Pnma CaZrO3(100) on F-43m ScPdSb(110) by ML-r2SCAN+rVV10 with HSE06 band edges -> conduction offset (film less substrate) 0.81 eV
rhombohedral Sr3P2O8 (01-12) grown on orthorhombic Ca3GeO (001) by ML-r2SCAN+rVV10 with HSE06 band edges -> conduction offset (film less substrate) 1.03 eV
tetragonal BiOF (001) grown on orthorhombic NaAlF4 (010) by ML-r2SCAN+rVV10 with HSE06 band edges -> conduction offset (film less substrate) -3.07 eV
Fm-3m KCl(100) on I41/amd CaCrO4(100) by ML-r2SCAN+rVV10 with HSE06 band edges -> conduction offset (film less substrate) 3.71 eV
cubic SrO (100) grown on cubic HfPdSn (100) by ML-r2SCAN+rVV10 with HSE06 band edges -> conduction offset (film less substrate) 1.25 eV
wurtzite-stannite Cu2MgSiS4 (010) grown on cubic Ge (100) by ML-r2SCAN+rVV10 with HSE06 band edges -> conduction offset (film less substrate) 0.94 eV
trigonal ThCu2P2 (0001) grown on tetragonal ZnGa2S4 (100), lattice match 2 by ML-r2SCAN+rVV10 with HSE06 band edges -> conduction offset (film less substrate) -0.68 eV
B1 KF (100) grown on hexagonal ScAl3C3 (10-10) by ML-r2SCAN+rVV10 with HSE06 band edges -> conduction offset (film less substrate) 1.18 eV
tetragonal PbClF (001) grown on cubic HfO2 (111) by ML-r2SCAN+rVV10 with HSE06 band edges -> conduction offset (film less substrate) -1.54 eV
hexagonal WS2 (0001) grown on tetragonal LaCuOSe (102) by ML-r2SCAN+rVV10 with HSE06 band edges -> conduction offset (film less substrate) -1.69 eV
trigonal TiS2 (0001) grown on orthorhombic ScAlO3 (110) by ML-r2SCAN+rVV10 with HSE06 band edges -> conduction offset (film less substrate) -4.50 eV
cubic ScNiBi (110) grown on monoclinic PbTi3O7 (100) by ML-r2SCAN+rVV10 with HSE06 band edges -> conduction offset (film less substrate) -0.24 eV
cubic NaCl (100) grown on SiO2 (100) [P4_12_12] by ML-r2SCAN+rVV10 with HSE06 band edges -> conduction offset (film less substrate) 0.09 eV
C2/c SnNb2O6(100) on Fd-3m C(111) by ML-r2SCAN+rVV10 with HSE06 band edges -> conduction offset (film less substrate) -2.14 eV
cubic pyrochlore Ca2Nb2O7 (110) grown on orthorhombic BaZnOS (010) by ML-r2SCAN+rVV10 with HSE06 band edges -> conduction offset (film less substrate) -0.48 eV
antiferroelectric PbZrO3 (001) grown on B3 AlSb (110) by ML-r2SCAN+rVV10 with HSE06 band edges -> conduction offset (film less substrate) -0.56 eV